Machine-learning estimates, not calculations

| compound | method | work of separation [J m⁻²] |
|---|---|---|
| film of bcc Nb (110) on cubic ScPt<sub>3</sub> (111) | ML-predicted r2SCAN+rVV10 | 4.5 |
| P6/mmm AlB2(10-12) on Fm-3m Au(100) | ML-predicted r2SCAN+rVV10 | 2.65 |
| film of tetragonal Pt<sub>3</sub>Ge (101) on fcc Al (110) | ML-predicted r2SCAN+rVV10 | 3.53 |
| film of cubic TiN (100) on tetragonal NbP (101) | ML-predicted r2SCAN+rVV10 | 1.39 |